| compound | symmetry | system | method | remark | transition level above valence band (+1/0) [eV] |
|---|---|---|---|---|---|
| Ca2AlSbN4 | No. 31 | Ti_Al | ML-HSE | further charges may be stable | 2.49 |
| Ba4Sn3O10 | No. 139 | H_i | ML-DD-RSH-CAM | further charges may be stable | 4.36 |
| ordered SrGe0.5Si0.5P2 | No. 82 | V_Si | ML-r2SCAN with HSE06 band edges | further charges may be stable | 0.51 |
| ordered ZnSnAs0.5P1.5 | No. 5 | Al_Zn | ML-r2SCAN with HSE06 band edges | further charges may be stable | 1.37 |